Values estimated by a neural network for materials that may not exist:

When a neutral V_O center in RuSiAs3O11 in #167 (O-rich) is calculated with ML-DFT-r2SCAN, the defect formation enthalpy ΔH_f is 2.26 eV. When a neutral V_Dy center in DyWSi2 in #63 (Dy-rich) is calculated with ML-DFT-r2SCAN, the defect formation enthalpy ΔH_f is 4.09 eV. We ran ML-DFT-r2SCAN on a neutral Y vacancy in Y3Si2 in P4/mbm (Y-rich) and found that its defect formation enthalpy ΔH_f is 2.62 eV. When a neutral V_O center in Dy3CrZr3O12 in #6 (O-rich) is calculated with ML-r²SCAN+U, the defect formation enthalpy ΔH_f is 5.89 eV. When a neutral V_Nb center in NbPt in #123 (Nb-rich) is calculated with ML-DFT-r2SCAN, the defect formation enthalpy ΔH_f is 2.59 eV. When a neutral Zr vacancy in ZrZn2Ga3 in Cmmm (Zr-rich) is calculated with ML-DFT-r2SCAN, the defect formation enthalpy ΔH_f is 2.32 eV. When a neutral V_In center in InPt2 in #139 (In-rich) is calculated with ML-DFT-r2SCAN, the defect formation enthalpy ΔH_f is 2.36 eV. When a neutral V_Au center in AuMo6Te6 in #12 (Au-rich) is calculated with ML-DFT-r2SCAN, the defect formation enthalpy ΔH_f is 0.35 eV. When a neutral V_Mg center in Mg7Ag in #47 (Mg-rich) is calculated with ML-DFT-r2SCAN, the defect formation enthalpy ΔH_f is 0.60 eV. When a neutral V_O center in Ba3PbGa2Ta2O12 in #148 (O-rich) is calculated with ML-DFT-r2SCAN, the defect formation enthalpy ΔH_f is 5.60 eV. We ran ML-DFT-r2SCAN on a neutral V_Si center in Ca4CuSi2Rh2 in #11 (Si-rich) and found that its defect formation enthalpy ΔH_f is 2.88 eV. When a neutral Vac_Ba center in Ba3V6O17(O2) in #1 (Ba-rich) is calculated with ML-DFT-r2SCAN, the defect formation enthalpy ΔH_f is 10.32 eV. We ran ML-DFT-r2SCAN on a neutral V_H center in C7H14O2Cl2 in #1 (H-rich) and found that its defect formation enthalpy ΔH_f is 1.61 eV. We ran ML-DFT-r2SCAN on a neutral V_O center in K3Ti8O8N4 in #164 (O-rich) and found that its defect formation enthalpy ΔH_f is 5.90 eV. When a neutral Ni vacancy in La2Ni2Ag in Immm (Ni-rich) is calculated with ML-DFT-r2SCAN, the defect formation enthalpy ΔH_f is 0.54 eV. We ran ML-DFT-r2SCAN on a neutral V_O center in SrLaCu2O5 in #123 (O-rich) and found that its defect formation enthalpy ΔH_f is 1.38 eV. We ran ML-DFT-r2SCAN on a neutral V_Se center in Ca8Cd7As6Se6 in #8 (Se-rich) and found that its defect formation enthalpy ΔH_f is 4.68 eV. When a neutral Y vacancy in Y5Si20Bi15O4 in Amm2 (Y-rich) is calculated with ML-DFT-r2SCAN, the defect formation enthalpy ΔH_f is 5.35 eV. We ran ML-r²SCAN+rVV10 on a neutral V_Ru center in Tl2W3O10(RuO3)2 in #15 (Ru-rich) and found that its defect formation enthalpy ΔH_f is 5.93 eV. We ran ML-r²SCAN+rVV10 on a neutral V_Te center in Na9Ta3Nb2Ag6Te20 in #215 (Te-rich) and found that its defect formation enthalpy ΔH_f is 2.69 eV. When a neutral V_O center in MgSc2O4 in #2 (O-rich) is calculated with ML-r²SCAN+U, the defect formation enthalpy ΔH_f is 6.94 eV. We ran ML-DFT-r2SCAN on a neutral Cr vacancy in V2Cr2C3 in P6/mmm (Cr-rich) and found that its defect formation enthalpy ΔH_f is 1.80 eV. When a neutral Rh vacancy in BaRh2O(PO4)2 in C2 (Rh-rich) is calculated with ML-r²SCAN+U, the defect formation enthalpy ΔH_f is 3.75 eV. We ran ML-DFT-r2SCAN on a neutral V_Co center in La5CoSn2 in #55 (Co-rich) and found that its defect formation enthalpy ΔH_f is 0.61 eV. We ran ML-DFT-r2SCAN on a neutral V_Pb center in PbFe4O7 in #15 (Pb-rich) and found that its defect formation enthalpy ΔH_f is 5.10 eV. We ran ML-r²SCAN+rVV10 on a neutral V_Bi center in BiCu4O3 in #2 (Bi-rich) and found that its defect formation enthalpy ΔH_f is 1.58 eV. We ran ML-DFT-r2SCAN on a neutral V_La center in La2BC in #12 (La-rich) and found that its defect formation enthalpy ΔH_f is 2.63 eV. When a neutral V_As center in CaNiAsN in #129 (As-rich) is calculated with ML-DFT-r2SCAN, the defect formation enthalpy ΔH_f is 2.56 eV. We ran ML-DFT-r2SCAN on a neutral Cr vacancy in CsRb3Cr2Se6S2 in Pnma (Cr-rich) and found that its defect formation enthalpy ΔH_f is 3.32 eV. When a neutral V_Br center in LiCu2Br3 in #63 (Br-rich) is calculated with ML-r²SCAN+rVV10, the defect formation enthalpy ΔH_f is 2.91 eV. When a neutral V_Se center in Y7SiSe5 in #63 (Se-rich) is calculated with ML-DFT-r2SCAN, the defect formation enthalpy ΔH_f is 4.39 eV. When a neutral V_Sc center in ScZr4Ru5 in #123 (Sc-rich) is calculated with ML-DFT-r2SCAN, the defect formation enthalpy ΔH_f is 4.13 eV.